Estimated by a model fitted to DFT

When the Ta(110)/YB4(100) interface is calculated with ML-predicted r2SCAN+rVV10, the work of interfacial separation is 3.13 J/m2.
We ran ML-predicted r2SCAN+rVV10 on the Mo2C(010)/Nb5Si3(110) interface and found that its work of interfacial separation is 5.42 J/m2.
We ran ML-predicted r2SCAN+rVV10 on F-43m GaP(111)B on R-3m Bi2GeTe4(0001) and found that its work of interfacial separation is 0.42 J/m2.
When the TaRu(101)/Pd13Te3(111) interface is calculated with ML-predicted r2SCAN+rVV10, the work of interfacial separation is 4.05 J/m2.